Estimated by a model fitted to DFT

formula	symmetry	case	functional	result
zinc-blende ZnSe	-	interstitial Fe atoms with charge +3	estimated HSE06	long-range migration barrier 0.77 eV
Si	Fd-3m	migration of interstitial zirconium, diamond-cubic, charge 0	ML-predicted r2SCAN	migration energy 2.21 eV
diamond	-	S_int in the +1 charge state	estimated r2SCAN	migration barrier 3.38 eV
GaN	-	diffusing W interstitials in charge state +1, wurtzite	ML-estimated r2SCAN	migration barrier 1.2 eV
GaAs	-	mobile interstitial Hf, q = +2, zinc-blende	ML-estimated r2SCAN	migration barrier 1.67 eV
anatase TiO2	-	mobile interstitial Al carrying total charge +1	surrogate r2SCAN	diffusion barrier 1.39 eV
ZrN	Fm-3m	La_N + V_N complex, rock-salt	ML-estimated r2SCAN	kinetic barrier to long-range diffusion 3.93 eV
Al2O3	-	Mo in interstitial configuration [+1], corundum	surrogate r2SCAN	diffusion barrier 2.99 eV
InGaAs2	P-4m2	Pt in interstitial configuration with charge 0, ordered zinc-blende	ML-predicted HSE06	rate-limiting migration barrier 0.5 eV
zinc-blende AlAs	-	+1 state of mobile interstitial I	estimated r2SCAN	migration barrier 1.31 eV
ZrO2	P42/nmc	interstitial W [+3], tetragonal	surrogate r2SCAN	migration barrier 2.33 eV
MoS2	P63/mmc	migration of interstitial Te, bulk 2H, charge +1	ML-r2SCAN	migration barrier 0.85 eV
SiC	P63mc	In migration by the interstitial mechanism, 4H, charge +3	ML-estimated r2SCAN	long-range migration barrier 2.28 eV
WS2	-	Re interstitial in charge state +1, bulk 2H	ML-estimated r2SCAN	activation energy for migration 1.31 eV
ZrSiO4	-	Se_O + V_O complex, q = 0, zircon-type	estimated r2SCAN	diffusion barrier 4.12 eV
Hf0.5Zr0.5O2 in hafnia's polar orthorhombic form, with Hf and Zr in alternate (001) planes	-	+2 state of mobile interstitial Ca	ML-predicted r2SCAN	migration energy 2.01 eV